Machine-learning estimates, not calculations

{"compound": "P4/nmm SrHCl(001) on R3m CsGeI3(11-20)", "method": "ML-predicted r2SCAN+rVV10", "work of separation (WoS) [J/m²]": 0.2}
{"compound": "La₂O₃(0001) (A-type sesquioxide structure) with a K(110) overlayer", "method": "ML-predicted r2SCAN+rVV10", "remark": "this method failed a lab check: a work of adhesion's change between two substrates", "interfacial cleavage energy [J/m²]": 0.4}
{"compound": "tetragonal La₂BiO₂(101) on a tetragonal Ta₃B₂(100) substrate", "method": "ML-predicted r2SCAN+rVV10", "work of separation (WoS) [J/m²]": 2.2}
{"compound": "Y₂SiO₅(001) (X2 oxyorthosilicate structure) with a Na(110) overlayer", "method": "ML-predicted r2SCAN+rVV10", "remark": "this method failed a lab check: a work of adhesion's change between two substrates", "interfacial cleavage energy [J/m²]": 0.7}
{"compound": "trigonal La₂O₃(0001) on a trigonal BaMg₂As₂(0001) substrate", "method": "ML-predicted r2SCAN+rVV10", "work of separation (WoS) [J/m²]": 1}
{"compound": "P-3m1 Ta2C(0001) on Fm-3m ZrO2(111)", "method": "ML-predicted r2SCAN+rVV10", "remark": "this method failed a lab check: work of separation", "work of separation (WoS) [J/m²]": 2.2}
{"compound": "tetragonal CaHBr(001) on a cubic La₂Sn₂O₇(100) substrate", "method": "ML-predicted r2SCAN+rVV10", "work of separation (WoS) [J/m²]": 0.5}
{"compound": "R-3m Ti5Al2C3(0001) on Fd-3m LaRh2(110)", "method": "ML-predicted r2SCAN+rVV10", "work of separation (WoS) [J/m²]": 4.1}
{"compound": "cubic PbSe(111) on a hexagonal LaSeF(0001) substrate", "method": "ML-predicted r2SCAN+rVV10", "work of separation (WoS) [J/m²]": 1.3}
{"compound": "cubic BeS(110) on an orthorhombic P₂O₅(100) substrate", "method": "ML-predicted r2SCAN+rVV10", "work of separation (WoS) [J/m²]": 0.5}
{"compound": "MoSi₂(001) (molybdenum disilicide structure) with a Fe(110) overlayer", "method": "ML-predicted r2SCAN+rVV10", "remark": "this method has passed no lab check, and failed one on pairs that react", "interfacial cleavage energy [J/m²]": 4.3}
{"compound": "orthorhombic TiGe₂(010) on a hexagonal Nb₃S₄(101̄0) substrate", "method": "ML-predicted r2SCAN+rVV10", "work of separation (WoS) [J/m²]": 1.5}
{"compound": "orthorhombic BaPdS₂(010) on a hexagonal YCuO₂(101̄0) substrate", "method": "ML-predicted r2SCAN+rVV10", "work of separation (WoS) [J/m²]": 0.7}
{"compound": "orthorhombic NiSb₂(010) on a cubic Ag(111) substrate", "method": "ML-predicted r2SCAN+rVV10", "work of separation (WoS) [J/m²]": 1.4}
{"compound": "Ni(111) on TaSi2(0001) (C40 structure)", "method": "ML-predicted r2SCAN+rVV10", "remark": "this method has passed no lab check, and failed one on pairs that react", "interfacial cleavage energy [J/m²]": 4.7}
{"compound": "P4/mmm NbIr(100) on Pm-3m KTaO3(110)", "method": "ML-predicted r2SCAN+rVV10", "remark": "this method failed a lab check: work of separation", "work of separation (WoS) [J/m²]": 2.5}